* Y4PdAl12 in P-3: ML-r2SCAN room-temperature resistivity 30 micro-ohm cm
* Mg2MnMoO6 in R3, at 300 K: ML-r2SCAN+U κ_lat without phonon-isotope scattering 6 W/m-K
* a-Ba₁₅Bi₁₃Sn₁₂.₆O₅₉.₅: ML-r2SCAN+rVV10 (remark: a learned potential made the glass) E_form -2.1 eV per atom
* K₆Ni₃Sb₂Ge₄ in Cmcm: ML-r2SCAN ε_elec from r2SCAN 10
* La5TeBr4 in I4/m, (110) surface: ML-r2SCAN electron work function 2.4 eV
* crystalline HfZrN2 on amorphous HfSiO4 with 7 O/nm² between them: ML-r2SCAN (remark: a learned potential made the glass) rigid work of separation 3.2 J m⁻²
* Fm-3m Ag(110) on Fm-3m CaS(100): ML-r2SCAN+rVV10 with HSE06 band edges (remark: this method failed a lab check) barrier height ΦBn 1.0 eV
* Bi₆CdNi₇ in R3̄: ML-r2SCAN+rVV10 bulk modulus B0 94 GPa
* Rb₃TmSc₂O₆ in C2/m, (131) facet: ML-r2SCAN (remark: 4f levels left out) ionization potential 3.6 eV
* Rb₃Hg₂H₂F₅ in I4/mmm: ML-HSE06 estimated bandgap 2.7 eV
* PbMoO₄ in C2/c, (111) facet: ML-r2SCAN+U ionization potential 6.8 eV
* monolayer MoS2 on TaN(110): ML-r2SCAN+rVV10 unrelaxed W_sep 1.7 J m⁻²